All values below are estimates from a machine-learned model of what the named method would give, not calculations or measurements. Some random noise has been added.

Our estimated r2SCAN estimate of the interfacial dopant segregation energy for Mg on the Si sublattice at the ZrGe2/Si(001) interface (remark: an idealized interface) is -2.6 eV.
If you need the neutral complex binding energy for the nearest-neighbour configuration of As substituting for O and the S interstitial in HfSiO4 (I41/amd), estimated HSE06 gives 3.06 eV.
Question: For Bi on the Ge sublattice and Ru at an interstitial site on neighbouring sites in SiGe, ordered as zinc blende (the real alloy is random), what is the binding energy (energy released when two neutral defects form a neutral pair) in estimated HSE06? Answer: 0.2 eV.
At the estimated r2SCAN level, the best-site segregation energy (interface minus semiconductor interior) for an interstitial Mo atom at the interface between ZrRh3 and Si(001) (remark: an idealized interface) is -1.63 eV.
Note that the estimated HSE06 pair dissociation energy (energy needed to split the neutral pair into isolated neutral defects) for substitutional Pt on the Ge site as a nearest neighbour of the B interstitial in Ge is 2.3 eV.
What does estimated r2SCAN give for the dopant segregation energy of the Na_i defect at the junction of ZrRh3 and Si(001) (remark: an idealized interface)? about -2.2 eV.
This section concerns a complex of the Ti vacancy and Hf substituting for Ti at nearest-neighbour separation in rutile TiO2, whose pair dissociation energy (energy needed to split the neutral pair into isolated neutral defects) in estimated HSE06 is -0.4 eV.
The relaxed work of separation (impurity left on the energetically preferred surface) obtained with estimated r2SCAN+rVV10 for Al3Sc(111) on molybdenum disilicide-type WSi2(001) with 0.50 ML of B between them (remark: this method has passed no lab check, and failed one on pairs that react) is 2.8 J/m².
For Ge on a host lattice site in the first coordination shell of interstitial W in silicon, the binding energy (cost of moving the two defects far apart, all species neutral) expected from estimated HSE06 is about 0.23 eV.
Estimated HSE06 predicts the incremental binding energy (separate cluster and interstitial minus the combined complex, all neutral) for the complex formed when the H_i defect joins a single Ga2V defect in silicon to be about 2.60 eV.
For reference, the estimated r2SCAN segregation energy (dopant energy at the best interface site minus that inside the semiconductor) for the RhGe/Si(001) interface with one Zn atom in an interstitial position (remark: an idealized interface) is -1.55 eV.
Property: incremental binding energy (separate cluster and interstitial minus the combined complex, all neutral); system: an interstitial Pt atom bound to a dopant-vacancy complex of composition GaV in Si; estimated HSE06 value: about 4.8 eV.
